A fitted model's guesses for real and hypothetical materials (not calculations):

We ran ML-r2SCAN on Sr₂Ca₆Ru (Fm3̄m, cubic) and found that its ħω_p is 2.7 eV.

We ran ML-r2SCAN on RbWSbO6 (Ima2) and found that its predicted bandgap energy is 3.4 eV.